These notes report only estimates from a machine-learned model of what the named methods would give, not calculations or measurements. Some random noise has been added.

Question: For Sn(100) bonded to Ti-terminated Ti5Si3(0001) with B at a dose of 9.8e14 cm^-2 in between (remark: this method has passed no lab check, and failed one on pairs that react), what is the interfacial work of separation (both surfaces relaxed, impurity retained by the one that binds it more strongly) in ML-predicted r2SCAN+rVV10? Answer: 1.5 J/m2.
In the case of the F_Si-Zn_i associate in Si-I, the binding energy (positive if they attract) (between neutral defects) from ML-predicted HSE06 is about 3.2 eV.
For reference, the ML-predicted HSE06 binding energy (positive if they attract) (between neutral defects) for the yttrium-ruthenium pair (Y_Ge–Ru_Si) in zinc-blende GeSi (chemically ordered alloy) is about 2.1 eV.
With exchange and correlation described by ML-predicted r²SCAN, the segregation energy (final minus initial energy as the dopant leaves the semiconductor interior for the best interface site) for one Ta atom in an interstitial position at the buried interface of Ta0.7La0.3O2.2-covered Si(001) (remark: an idealized interface; a learned potential made the glass) is about -0.22 eV.
The ML-predicted r²SCAN segregation energy (energy change on moving the dopant from inside the semiconductor to its most stable interface site) for interstitial Hf at the interface of Si(110) with an overlayer of ZrSi (FeB type) (remark: an idealized interface) is -2.1 eV.
The ML-predicted HSE06 data give the binding energy (positive if they attract) (between neutral defects) for a complex of interstitial carbon and a gallium-on-yttrium substitution in C-type yttrium oxide as 1.8 eV.
The short answer is that the ML-predicted r²SCAN relaxed work of separation (impurity left on the energetically preferred surface) for Ir(001) in contact with Y2O3(110) across an interface containing 2.5e14 atoms/cm² of S (remark: not checked against measurements) is 1.2 J/m2.
The ML-predicted r²SCAN solute segregation energy (energy with the dopant at its preferred interface site less that with it in the semiconductor) for C at a site normally held by Si at the interface of Yb on Si(111) (remark: an idealized interface) is -0.20 eV.
The entry for the RuAl(110)/baddeleyite-type ZrO2(111) interface after the addition of Mn at a coverage of 0.62 ML (remark: not checked against measurements) records the ML-predicted r²SCAN film-substrate work of separation (including relaxation, with the impurity remaining on the surface where it is more stable) as 2.0 J/m2.
In this work, the binding energy (positive if they attract) (between neutral defects) for a Hf–Mo defect pair (Hf_i–Mo_Ti) in anatase TiO2 at the ML-predicted HSE06 level is 2.5 eV.
Note that the ML-predicted HSE06 binding energy (positive if they attract) (between neutral defects) for a titanium interstitial defect next to a silicon substitutional on arsenic (Ti<sub>i</sub>–Si<sub>As</sub>) in gallium arsenide (GaAs) is about 1.8 eV.
According to ML-predicted r²SCAN, the best-site segregation energy (interface minus semiconductor interior) for the PdCu (relaxed from COD 9008813)/Ge(001) heterointerface hosting the Bi_Ge substitutional defect (remark: an idealized interface) equals -1.2 eV.
The interface segregation energy (lowest-energy interface site minus semiconductor bulk site) that ML-predicted r²SCAN assigns to Sb at a site normally held by Ge at the interface that Ge(111) forms with Mo3Ge (remark: an idealized interface) is about -0.77 eV.
ML-predicted r²SCAN dopant segregation energy (best interface site relative to the semiconductor interior, negative if the interface is preferred) for a single Nb interstitial at the interface of Ca on Ge(001) (remark: an idealized interface): -1.93 eV.
